# Properties predicted by machine learning for real and hypothetical materials

ML-r2SCAN+rVV10 run on hexagonal scandium vanadium telluride Sc3V3Te8 (space group P63/m), neutral Te monovacancy, Te-rich limit finished: formation energy = 3.00 eV
ML-r2SCAN+rVV10 run on hexagonal ordered W0.25Mo0.75Se2 (space group P-6m2), neutral Se monovacancy, Se-rich limit finished: formation energy = 3.05 eV
ML-DFT (r2SCAN) run on monoclinic potassium strontium titanium oxide K2SrTi10O22 (space group Cm), neutral Sr monovacancy, Sr-rich limit finished: formation energy = 10.26 eV
ML-DFT (r2SCAN) run on orthorhombic lanthanum aluminum silicide La3Al3Si (space group Imm2), neutral Si monovacancy, Si-rich limit finished: formation energy = 2.39 eV